# ML estimates for materials that may not exist (not first-principles results)

compound  method  valence band offset E_v(film) − E_v(substrate) [eV]
film of Ta3N5 (001) [Cmcm] on LiTaO3 (11-20) [R3c]  ML-r2SCAN+rVV10 with HSE06 band edges  2.31
film of PbF2 (110) [Fm-3m] on Cu2SiSe3 (010) [Cc]  ML-r2SCAN+rVV10 with HSE06 band edges  -2.97
film of BeTe (110) [F-43m] on Sb2Te3 (0001) [R-3m]  ML-r2SCAN+rVV10 with HSE06 band edges  -0.68
film of MgCl2 (0001) [P-3m1] on ZnGa2O4 (100) [Fd-3m]  ML-r2SCAN+rVV10 with HSE06 band edges  -0.18
film of Ba4Sb2O (101) [I4/mmm] on Si (110) [Fd-3m]  ML-r2SCAN+rVV10 with HSE06 band edges  0.08
film of MgWO4 (010) [P2/c] on Sr3SiO (100) [Pnma]  ML-r2SCAN+rVV10 with HSE06 band edges  -4.58
film of Ge2Sb2Te5 (0001) [P-3m1] on MgSe2 (100) [Pa-3], lattice match 2  ML-r2SCAN+rVV10 with HSE06 band edges  1.15
F-43m ZnS(110) on Pnma LaAsTe(101)  ML-r2SCAN+rVV10 with HSE06 band edges  -1.83